Estimates, from a fitted model

# ML-estimated bandgap [eV]; ML-estimated bulk modulus [GPa]
Mg<sub>0.6</sub>Ni<sub>0.4</sub>O, 3.91, 168
BaGa<sub>2</sub>SiSe<sub>6</sub>, 2.82, 39.5
KInSi<sub>1.94</sub>Sn<sub>0.06</sub>S<sub>6</sub>, 2.99, 25.6
NaScSnS<sub>4</sub>, 2.06, 44.4
Ge<sub>0.5</sub>Sn<sub>0.5</sub>S, 1.37, 39.6
KPbCCl<sub>3</sub>F (space group P-6m2), 3.84, 19.1
Ba<sub>2</sub>Sm<sub>0.9</sub>Pr<sub>0.1</sub>InSe<sub>5</sub>, 2.24, 43.9
As<sub>0.04</sub>P<sub>0.96</sub>, 0.51, 24.1